Estimates for ideal, clean interfaces

surrogate r2SCAN+rVV10 run on F-43m YNiBi(110) on Fm-3m Li2Te(110) finished: work of separation W_sep = 1.18 J m-2
surrogate r2SCAN+rVV10 run on film of hexagonal tungsten mononitride (10-10) on cubic germanium(111) (remark: this method failed a lab check: work of separation) finished: work of separation W_sep = 1.42 J m-2
surrogate r2SCAN+rVV10 run on film of cubic LaMg(100) on cubic TbZn(100) finished: work of separation W_sep = 2.08 J m-2
surrogate r2SCAN+rVV10 run on Pnma Cr3C(010) on Pm-3m ErMg(111) finished: work of separation W_sep = 3.81 J m-2
surrogate r2SCAN+rVV10 run on film of monoclinic titanium monoxide (201) on cubic LaMg(110) finished: work of separation W_sep = 1.97 J m-2
surrogate r2SCAN+rVV10 run on film of cubic yttrium antimonide (100) on orthorhombic zirconium digermanide (010) finished: work of separation W_sep = 1.55 J m-2
surrogate r2SCAN+rVV10 run on film of cubic HfRu(110) on cubic ruthenium monosilicide (100) (remark: this method failed a lab check: work of separation) finished: work of separation W_sep = 4.36 J m-2
surrogate r2SCAN+rVV10 run on Fm-3m PtIn2(110) on I-42m V3S(100) finished: work of separation W_sep = 2.41 J m-2